Neural-network predictions for possibly hypothetical materials

Rh(111) deposited on NiSi₂(110) (fluorite type) by ML-r²SCAN+rVV10 (remark: this method failed a lab check) → work of adhesion (at most twice the metal's surface energy) 4.58 J/m²
NiAl(110) deposited on MoN(10−11) (δ-MoN type) by ML-r²SCAN+rVV10 (remark: this method failed a lab check) → work of adhesion (at most twice the metal's surface energy) 3.05 J/m²
V(110) deposited on Mo₂C(101) (ζ-Fe2N type) by ML-r²SCAN+rVV10 (remark: this method failed a lab check) → work of adhesion (at most twice the metal's surface energy) 5.3 J/m²
In(101) deposited on Ga₂O₃(010) (β-gallia structure) by ML-r²SCAN+rVV10 (remark: this method failed a lab check) → work of adhesion (at most twice the metal's surface energy) 1.02 J/m²
Fe(110) deposited on HfN(001) (rock salt type) by ML-r²SCAN+rVV10 (remark: this method failed a lab check) → work of adhesion (at most twice the metal's surface energy) 3.45 J/m²
Na(110) on TiC(110) (rock salt structure) by ML-r²SCAN+rVV10 (remark: this method failed a lab check) → work of adhesion (at most twice the metal's surface energy) 0.53 J/m²
Hf(0001) deposited on Nb₂C(01−12) (anti-CdI2 type) by ML-r²SCAN+rVV10 (remark: this method failed a lab check) → work of adhesion (at most twice the metal's surface energy) 4.04 J/m²
Au(001) deposited on Zr-terminated Zr₂SnC(0001) (211 MAX type) by ML-r²SCAN+rVV10 (remark: this method failed a lab check) → work of adhesion (at most twice the metal's surface energy) 2.76 J/m²
Fe(110) on ZrO2(210) (polar orthorhombic hafnia structure) by ML-r²SCAN+rVV10 (remark: this method failed a lab check) → work of adhesion (at most twice the metal's surface energy) 1.61 J/m²
Ir(001) on SrHfO3(001) (orthorhombic perovskite structure) by ML-r²SCAN+rVV10 (remark: this method failed a lab check) → work of adhesion (at most twice the metal's surface energy) 2.02 J/m²
CuAu(101) deposited on MgCO₃(10−14) (calcite type) by ML-r²SCAN+rVV10 (remark: this method failed a lab check) → work of adhesion (at most twice the metal's surface energy) 0.474 J/m²
CuZn(110) deposited on Ta₂C(01−11) (anti-CdI2 type) by ML-r²SCAN+rVV10 (remark: this method failed a lab check) → work of adhesion (at most twice the metal's surface energy) 3.13 J/m²